Estimates, from a fitted model

# ML-estimated lattice thermal conductivity [W m⁻¹ K⁻¹]
Co<sub>2</sub>MnP<sub>2</sub>: 8.7
MgNiP: 4.53
Ta0.81Co0.9Ga0.1Sb: 2.84
AgHgAlTe<sub>3</sub>: 0.57
CoSi<sub>0.92</sub>Ge<sub>0.08</sub> (No. 198): 7.5
CoSi<sub>0.74</sub>Ge<sub>0.26</sub>: 6.5
Ge<sub>0.21</sub>Sb<sub>2</sub>Te<sub>0.79</sub>Ru: 1.38
AgCsP: 1.32
SiSbMg<sub>3</sub>: 2.62
DyCuIn<sub>5</sub>: 1.92
Sr<sub>4</sub>ScCrO<sub>8</sub>: 2.96
MnTl<sub>2</sub>ZnTe<sub>4</sub>: 0.53
CdAg<sub>2</sub>GeTe<sub>4</sub>: 0.66
Ca<sub>5</sub>In<sub>2</sub>As<sub>6</sub>: 1.46
Dy<sub>0.94</sub>SbPtSe<sub>0.06</sub>: 2.34
Ba<sub>3</sub>BiSb: 0.75